Estimated by a model fitted to DFT

1. 4H-SiC, -2 state of interstitial S: ML-predicted r2SCAN migration barrier 1.72 eV